formula; space group; case; functional; remark; result
cadmium indium chromium oxide (CdInCrO4); P-31m, trigonal; -; ML-r²SCAN; -; bulk modulus K 164 GPa
Mo2B (dimolybdenum boride); I4/mcm, tetragonal; (112) surface plane; ML-RPBE; -; work function Φ 3.77 eV
Zr3Zn7Te7Ru7O44; I-4m2; -; ML-PBEsol+U; -; static dielectric constant 20.0
BaCaSiO4; P3, trigonal; O self-interstitial; ML-r2SCAN with HSE06 band edges; further charges may be stable; ε(+/0) − Ev 0.90 eV
NbNi on amorphous SiO2; -; -; ML-r²SCAN; "a learned potential made the glass; this method failed a lab check"; metal gate effective work function 4.13 eV
VMo2 intermetallic; C2/m, monoclinic; -; ML-r²SCAN; -; formation energy per atom -0.09 eV per atom
HoOF (holmium oxide fluoride); P21/c, monoclinic; F–O antisite pair, charge: 0; ML-r²SCAN; -; formation energy of a pair of neighbouring anti-site defects 0.74 eV
AlP/AlAs1−xSbx (x = 0.75) heterostructure (substrate: InP(001)); -; -; ML-HSE06 with spin–orbit coupling; this method failed a lab check; valence band offset ΔEv (positive if lower in AlAs0.25Sb0.75) -0.90 eV
LiNiSn intermetallic; Cmmm, orthorhombic; (221) surface plane; ML-RPBE; -; hydrogen adsorption energy calculated with the RPBE functional -0.42 eV
AgNbS3; Pnma; -; ML-r²SCAN; -; effective hole mass 1.10 m_e
V2Zn2Ge3Pt2Rh2W4; P4mm, tetragonal; -; ML-r²SCAN; -; ħω_p 2.99 eV
Cu3TaSe4(110) with a cubic CdSe(110) overlayer; -; -; ML-r2SCAN+rVV10 with HSE06 band edges; -; valence band offset ΔEv (positive if lower in Cu3TaSe4) -0.53 eV
bilayer Li2CaSe2O6(H2O)2; -; -; ML-r2SCAN+rVV10; this method failed a lab check; work of separation 0.317 J m-2
amorphous Si68Ge12Ga11Nb9 oxide; -; -; ML-r2SCAN+rVV10; a learned potential made the glass; tensile modulus 58 GPa
KNbO3(010) with a RbLaO2(10-14) overlayer, fit 4; -; -; ML-r2SCAN+rVV10 with HSE06 band edges; -; valence band offset ΔEv (positive if lower in KNbO3) 1.92 eV
gallium palladium platinum fluoride (GaPdPtF9); P-1, triclinic; -; ML-r²SCAN; -; estimated E_gap 1.53 eV